{"compound": "amorphous Fe66Ni14Mo13Cu7", "method": "ML-r²SCAN", "remark": "a learned potential made the glass", "density [g/cm³]": 8.35}
{"compound": "amorphous (TeO2)0.503(TiO2)0.327(Nb2O5)0.14(La2O3)0.029", "method": "ML-r²SCAN+rVV10", "remark": "a learned potential made the glass", "density [g/cm³]": 4.92}
{"compound": "amorphous Fe73Zr18Mo9", "method": "ML-r²SCAN", "remark": "a learned potential made the glass", "density [g/cm³]": 7.71}
{"compound": "amorphous As53Se47", "method": "ML-r²SCAN+rVV10", "remark": "a learned potential made the glass", "density [g/cm³]": 4.47}
{"compound": "amorphous (Al2O3)0.439(CaO)0.561", "method": "ML-r²SCAN+rVV10", "remark": "a learned potential made the glass", "density [g/cm³]": 2.94}
{"compound": "amorphous Ge18Si18Se32S32", "method": "ML-r²SCAN+rVV10", "remark": "a learned potential made the glass", "density [g/cm³]": 3.15}
{"compound": "amorphous Ta67Hf21W12 oxide", "method": "ML-r²SCAN+rVV10", "remark": "a learned potential made the glass", "density [g/cm³]": 7.50}
{"compound": "amorphous Sn67B17Cu16 oxide", "method": "ML-r²SCAN+rVV10", "remark": "a learned potential made the glass", "density [g/cm³]": 5.95}
{"compound": "amorphous Si0.6Al0.4O1.617N0.122", "method": "ML-r²SCAN+rVV10", "remark": "a learned potential made the glass", "density [g/cm³]": 2.56}
{"compound": "amorphous (Lu2O3)0.512(SiO2)0.315(Nb2O5)0.063(TiO2)0.11", "method": "ML-r²SCAN+rVV10", "remark": "a learned potential made the glass", "density [g/cm³]": 7.22}
{"compound": "amorphous Sr4La96", "method": "ML-r²SCAN+rVV10", "remark": "a learned potential made the glass", "density [g/cm³]": 5.81}
{"compound": "amorphous (BaO)0.635(Al2O3)0.176(HfO2)0.188", "method": "ML-r²SCAN+rVV10", "remark": "a learned potential made the glass", "density [g/cm³]": 5.42}